Estimates, from a fitted model

# ML-estimated bulk modulus [GPa]; ML-estimated Debye temperature [K]
Mg3(AsO4)2 | 80 516
CsNb3O8 | 80 363
Te3PMn | 28 161
Mg2.82Zn0.18Sb0.995Bi0.995Te0.01 | 44 194
Ti3Si0.19Ge0.81C2 | 180 729
CrSCl | 20 296
P2GeS6 | 14 204
Sc4SiC4 | 140 670
Ca0.947Zn0.053O | 110 625
SrPr2Al2O7 | 160 570
CaSiSnTe3O11 | 50 324
CeEuV2O8 | 120 381
K2NiN2Br2O4 | 17 193
LaSb5 | 47 196
Na2RhSeF3 | 46 295
HCa2ReN4 | 73 350
Hg3PBrO4 | 58 181
Nd3TiS | 60 215
Cr2GeO4 | 130 496
Ca2EuPO6 | 120 462
MgMnF6 | 32 464
CrPrSb3 | 80 218
DyZrFe11 | 130 389
K2SeI6 | 14 113